Learned estimates of DFT results for real and hypothetical materials (not simulated directly)

We ran ML-r2SCAN with HSE06 band edges on the ZrNi₃/ZnO(0001) metal-semiconductor junction (remark: this method failed a lab check) and found that its electron barrier is -0.71 eV. When the Ti₅Sn₃/AlP(001) metal-semiconductor junction is calculated with ML-r2SCAN with HSE06 band edges (remark: this method failed a lab check), the electron barrier is 0.55 eV. When the ZrPd₃/ZnS(001) metal-semiconductor junction is calculated with ML-r2SCAN with HSE06 band edges (remark: this method failed a lab check), the electron barrier is 1.10 eV. We ran ML-r2SCAN with HSE06 band edges on the RhSb/AlN(0001̄) metal-semiconductor junction (remark: this method failed a lab check) and found that its electron barrier is 3.38 eV. We ran ML-r2SCAN with HSE06 band edges on the HfMo₂/AlN(0001) metal-semiconductor junction (remark: this method failed a lab check) and found that its electron barrier is 3.05 eV. We ran ML-r2SCAN with HSE06 band edges on the α-FeSi₂/β-Ga₂O₃(001) metal-semiconductor junction (remark: this method failed a lab check) and found that its electron barrier is 0.24 eV. When the CrB/InAlP₂(001) metal-semiconductor junction is calculated with ML-r2SCAN with HSE06 band edges (remark: this method failed a lab check), the electron barrier is 1.08 eV. We ran ML-r2SCAN with HSE06 band edges on CuAl2 on Cd2SeTe(001) (remark: this method failed a lab check) and found that its electron barrier is -0.14 eV. When the NiSb₂/3C-SiC(110) metal-semiconductor junction is calculated with ML-r2SCAN with HSE06 band edges (remark: this method failed a lab check), the electron barrier is 0.65 eV. We ran ML-r2SCAN with HSE06 band edges on the MgY/Si(100) metal-semiconductor junction, with Ga segregated at the interface (remark: this method failed a lab check) and found that its electron barrier is 0.20 eV. When ScGa on Si(110) is calculated with ML-r2SCAN with HSE06 band edges (remark: this method failed a lab check), the electron barrier is 0.30 eV. We ran ML-r2SCAN with HSE06 band edges on TiPt8 on Si(111) (remark: this method failed a lab check) and found that its electron barrier is 0.69 eV.